{"formula": "Y2Ti2Zn5Pt3", "sg": "Cmcm", "xc": "ML-r²SCAN", "universal anisotropy factor AU": 0.31}
{"formula": "SnTa4B3", "sg": "P6_3/mmc", "xc": "ML-r²SCAN", "bulk modulus [GPa]": 216}
{"formula": "hexagonal Be(0001) deposited on wolframite NiWO4(010)", "xc": "ML-r2SCAN+rVV10", "shortest interatomic distance across the interface [Å]": 1.65}
{"formula": "GaPbBi2", "sg": "P4/mmm", "xc": "ML-r2SCAN+rVV10", "wavelength of the reflectance dip [nm]": 576}
{"formula": "Sc2IrPdC", "sg": "P42/nnm", "xc": "ML-r²SCAN", "ΘCW [K]": 119}
{"formula": "Ni4ZrGe3Te5", "sg": "C2/m", "xc": "ML-r2SCAN+rVV10", "ε2 at 2 eV excluding the intraband (Drude) term": 22.4}
{"formula": "Bi2Sr2O2Se3", "sg": "C2/m", "xc": "ML-r²SCAN", "reflectance in the transparent region below the gap": 0.241}
{"formula": "ThPt2Cl6", "sg": "C2/c", "xc": "ML-r²SCAN", "Young's modulus [GPa]": 24.4}
{"formula": "Sn4Pd4Sc3", "sg": "Immm", "xc": "ML-r²SCAN", "absorptive part ε2 of the interband dielectric function averaged from 800 to 2500 nm": 26.0}
{"formula": "ZrPN3", "sg": "P-1", "xc": "ML-r²SCAN", "effective hole mass for density of states calculations [m0]": 2.11}
{"formula": "film of orthorhombic PtSi(101) on orthorhombic BaGeO3(001), fit 2", "xc": "ML-r2SCAN+rVV10 with HSE06 band edges", "remark": "this method failed a lab check", "Schottky barrier Φp [eV]": 4.47}
{"formula": "LaScO3", "sg": "I4/mcm", "xc": "ML-r²SCAN", "αel [Å³ per formula unit]": 8.6}